| compound | symmetry | functional | result |
|---|---|---|---|
| BaAl2GeS6 | P1 | ML-r2SCAN meta-GGA | electron Fröhlich parameter αe 3.9 |
| orthorhombic ZnTm2BaO5 | Pnma | ML-r²SCAN shifted to the HSE06 gap | refractive index n in the crystallographic c direction at λ = 589 nm 2.01 |